{"compound": "Gd2U4O15", "space_group": "Aea2", "method": "ML-r2SCAN", "energy separation to the next valence band of the same spin [eV]": 0.068}